Estimated by a model fitted to DFT

1. Fm-3m TbAs(100) on Fm-3m Ir(100): ML-r2SCAN+rVV10 work of separation 3.31 J m⁻²